a-Nb0.7Si0.3O2.35/InGaAs2 interface / ML-r²SCAN with hybrid band edges (remark: a learned potential made the glass; this method failed a lab check) / conduction band lineup (Nb0.7Si0.3O2.35 measured from InGaAs2) 1.63 eV
BaNi2Te12Ir3Pt3 (P1) / ML-hybrid DFT (HSE06) / estimated bandgap energy 0.00 eV
P63/mmc RhTe(10-10) on Cmc21 BaZnF4(010), fit 2 / ML-r²SCAN+rVV10 (remark: this method failed a lab check) / work of separation 0.29 J/m^2
β-Al0.25In0.5Ga1.25O3/β-Ga2O3 heterojunction, pseudomorphic on β-AlGaO3(001) / an ML model of a dielectric-dependent hybrid+SOC (remark: this method failed a lab check) / conduction band lineup (β-Ga2O3 measured from β-Al0.25In0.5Ga1.25O3) 0.30 eV